* Zr₃BS₂ (space group C2/m): ML-DFT (r2SCAN) bulk resistivity at room temperature 26.1 uOhm cm
* (110)-oriented Y₃Ge₁₀Ir₁₀ surface (space group Pmn2₁): ML-DFT-PBEsol specific surface energy 1.56 J/m^2
* non-crystalline Si–Mg–O–N (30.7 at.% Si, 5.4 at.% Mg, 58.2 at.% O and 5.8 at.% N): an ML model of a learned potential density ρ 2.38 g cm⁻³
* amorphous As35Sb30Ga35: ML-r²SCAN with HSE06's shift (remark: a learned potential made the glass; this method failed a lab check) estimated E_Tauc 0.56 eV
* palladium(001) in contact with rutile-structured germanium dioxide (100): ML-r²SCAN+rVV10 with HSE06 band edges n-type Schottky barrier height 0.01 eV
* Y₂FeAuO (space group P4/mmm): ML-DFT (r2SCAN) rigidity modulus 51 GPa
* InₓGa₁₋ₓSb (x = 0.5)/In₀.₆₂₅Al₀.₃₇₅As₀.₈₁₂₅P₀.₁₈₇₅ heterojunction on a (001) Al₀.₈₁₂₅Ga₀.₁₈₇₅Sb substrate: ML-HSE06+SOC (remark: this method failed a lab check) hole barrier from the first layer into the second layer 0.76 eV
* (011̄2)-oriented Al₂(CN₂)₃ surface (space group R3̄c): ML-DFT (r2SCAN) ionization potential 6.88 eV
* a-SiO₂/(B,Ho)O_x/a-HfO₂ (B:Ho = 50:50 in the interlayer): ML-DFT (r2SCAN) (remark: a learned potential made the glass; this method failed a lab check; the HfO2 is largely crystalline) threshold voltage shift ΔV_th -0.237 V
* Ga₈PdAu₇ (space group P6₃/mmc): ML-DFT (r2SCAN) bulk resistivity at room temperature 17.9 uOhm cm
* (101̄1)-oriented Zr₅ZnNi₅B₂C₂ surface (space group R3̄m): ML-RPBE H adsorption energy (RPBE) -0.77 eV
* strontium hafnate/calcium stannate heterojunction on a (001) SrHf₀.₅Ti₀.₅O₃ substrate: an ML model of a dielectric-dependent hybrid+SOC (remark: this method failed a lab check) electron barrier from the first layer into the second layer -1.96 eV
* non-crystalline GaTeS (atomic ratio Ga:Te:S = 12:64:24): ML-r²SCAN+rVV10 (remark: a learned potential made the glass) energy of formation -0.10 eV per atom
* Li2ZnSiTeSe3 (space group Pmn21): ML-r²SCAN+rVV10 rigidity modulus 17.1 GPa
* Ba₆Ca₂La₃TmO₁₈ (space group P3̄m1): ML-DFT (r2SCAN) CBM effective mass 2.35 mₑ
* non-crystalline Si–Zr–O–N (30.8 at.% Si, 10.3 at.% Zr, 12.4 at.% O and 46.5 at.% N): ML-r²SCAN+rVV10 (remark: a learned potential made the glass) density ρ 3.69 g cm⁻³